Neural-network predictions.

With ML-HSE06, we obtain for a (100) slab of monoclinic SrKVF6 [C2] (from the bulk band edges) an ionization potential (IP) of 6.33 eV. Calculations on a (10-1) slab of monoclinic ScBO3 [P2_1/m] (from the bulk band edges) with ML-r²SCAN yield an ionization potential (IP) of 7.34 eV. With ML-HSE06, we obtain for a (001) slab of monoclinic Be2Si2As3P [C2] (from the bulk band edges) an ionization potential (IP) of 5.23 eV. With ML-r2SCAN+rVV10, we obtain for a (331) slab of cubic RbBr [Fm-3m] (from the bulk band edges) an ionization potential (IP) of 6.16 eV. With ML-HSE06, we obtain for a (111) slab of monoclinic Ca2ZrO2S2 [C2/m] (from the bulk band edges) an ionization potential (IP) of 5.72 eV. Calculations on a (11-1) slab of triclinic BaMo2Te4 [P-1] (from the bulk band edges) with ML-HSE06 yield an ionization potential (IP) of 4.54 eV. Calculations on a (110) slab of orthorhombic Bi2SnO5 [Cmc2_1] (from the bulk band edges) with ML-r²SCAN yield an ionization potential (IP) of 5.61 eV. Calculations on a (001) slab of triclinic Cs4RbIn6Sn2F27 [P-1] (from the bulk band edges) with ML-r²SCAN yield an ionization potential (IP) of 5.81 eV. Calculations on the (101) surface of CsSr2Ta2VO10 [P4/mmm] (from the bulk band edges) with ML-HSE06 yield an ionization potential (IP) of 6.63 eV. Calculations on a (110) slab of monoclinic Cs3GaSe3 [C2/m] (from the bulk band edges) with ML-HSE06 yield an ionization potential (IP) of 4.06 eV. With ML-r2SCAN+U, we obtain for a (010) slab of monoclinic Co3(PO4)2 [P2_1/c] (from the bulk band edges) an ionization potential (IP) of 7.15 eV. With ML-HSE06, we obtain for a (110) slab of tetragonal Na3AuO2 [P4_2/mnm] (from the bulk band edges) an ionization potential (IP) of 3.99 eV.